Estimates, from a fitted model

# ML-estimated high-frequency dielectric constant; ML-estimated volume per atom [Å³]
CsNa2.4Li0.6PbO4, 3.37 16.53
Pb0.94Sn0.06Br2, 5.5 30.6
Ga3Na3S8Ti, 4.67 22.5
Li0.9Na0.1F, 1.89 8.78
Nb2BaSr3O9, 3.89 15.73
palladium monochloride, 6.9 20.4
F6MgPt, 2.51 12.26
GaTlO2, 4.57 15.92
Sm4CoS2O5, 5.01 15.82
MnSbO3, 4.50 12.34
Sr0.75Cd0.25Cr2O4 (Fd-3m), 4.35 11.71
Y2Ge2Te4Se (R-3m), 17.1 28.5
AlYP2, 8.6 22.0
YbI1.9Cl0.1, 3.90 40.0
Pd5I6O2, 7.6 27.8
La2InN3, 8.1 16.81